Estimated by a model fitted to DFT

Formula & Symmetry & Case & Theory & Remark & Result \\
\hline
alpha-Al2O3 & R-3c & Ba on Al's site next to Se on O's site & estimated HSE06 & shallow levels aren't counted & E(0/-1) − E_VBM 2.82 eV \\
monoclinic HfO2 & - & Be_Hf-Nb_Hf complex & ML-predicted HSE06 & shallow levels aren't counted & ε(+1/-1) − E_V 1.19 eV \\
zincblende SiGe & F-43m & vanadium replacing germanium paired with nitrogen replacing germanium, ordered arrangement of the alloy atoms & ML-estimated HSE06 & shallow levels aren't counted & transition level above valence band (-1/-2) 1.01 eV \\
HfZrO4 & Pc & C on Hf's site next to Ca on Hf's site, an ordered alloy & ML-HSE06 & shallow levels aren't counted & transition level above valence band (-4/-6) 5.27 eV \\
diamond & - & Se substituting for C paired with one P atom in place of a host C atom at nearest-neighbour distance & surrogate HSE06 & shallow levels aren't counted & ε(-1/-2) referenced to the valence band edge 5.3 eV \\
β-Ga2O3 & - & I_O substitutional defect directly beside Ga at an interstitial site & estimated HSE06 & shallow levels aren't counted & ε(+4/+2) referenced to the valence band edge 3.23 eV \\
wurtzite AlN & - & K occupying one Al site with Ga substituting for N as its nearest neighbour & ML-HSE06 & shallow levels aren't counted & -3/-4 charge-state transition energy above the VBM 5.19 eV \\
4H-SiC & - & 1NN complex of one Ti atom in place of a host Si atom with substitutional Au on the C site & estimated HSE06 & shallow levels aren't counted & 0/-1 thermodynamic level (from VBM) 1.45 eV \\
rock-salt MgO & - & 1NN complex of C at a site normally held by O with substitutional As on the O site & estimated HSE06 & shallow levels aren't counted & -2/-3 ionization level above the VBM 4.95 eV \\
zinc-blende ZnS & F-43m & Mg_Zn-V_Zn pair & ML-predicted HSE06 & shallow levels aren't counted & thermodynamic charge transition level (+1/0) from the valence band 0.14 eV \\
α-quartz SiO2 & - & nearest-neighbour configuration of substitutional Ga on the Si site and Se substituting for O & estimated HSE06 & shallow levels aren't counted & thermodynamic charge transition level (0/-1) from the valence band 3.17 eV \\
wurtzite GaN & P63mc & complex of substitutional C on the N sublattice and a Lu atom occupying a Ga site & surrogate HSE06 & shallow levels aren't counted & +3/0 charge-state transition energy above the VBM 0.29 eV \\